Surrogate-model predictions for materials that may not exist (not simulated directly)

ML-r2SCAN+rVV10 predicts that LiGa(NH2)4 (space group P2_1/c) has a speed of longitudinal sound waves of 3.97 km/s.